Machine-learning estimates, not calculations

Calculations on I4/mmm Ba4Sb2O(001) on 4H SiC(11-20) with ML-estimated r2SCAN+rVV10 yield a separation work of 1.2 J m-2.
Calculations on a NbGa3(101)/BaCl2(001) junction with ML-estimated r2SCAN+rVV10 (remark: this method failed a lab check: work of separation) yield a separation work of 0.5 J m-2.
With ML-estimated r2SCAN+rVV10, we obtain for an In(101)/hexagonal C(0001) junction a separation work of 0.3 J m-2.
Calculations on a bcc W(110)/AuSn(10-11) junction with ML-estimated r2SCAN+rVV10 yield a separation work of 3 J m-2.